Surrogate-model predictions

Within ML-r2SCAN+rVV10, Fd-3m LuIr2(111) on Pbcn Mo2C(010) is found to have an interface separation energy of 4.6 J/m². CuZn(110) on top of V$_2$C(110) (ζ-Fe2N type) was studied in ML-r2SCAN+rVV10 (remark: this method has passed no lab check, and failed one on pairs that react), where its work of interfacial separation per unit area equals 3.3 J/m². Sc(0001) on top of SiO$_2$(100) (rutile structure) was studied in ML-r2SCAN+rVV10 (remark: this method failed a lab check: a work of adhesion's change between two substrates), where its work of interfacial separation per unit area equals 2.1 J/m². HfTe$_3$(001) [P2$_1$/m] on top of NaHoS$_2$(10$\bar{1}$1) [R$\bar{3}$m] was studied in ML-r2SCAN+rVV10 (remark: this method failed a lab check: work of separation), where its interface separation energy equals 0.3 J/m².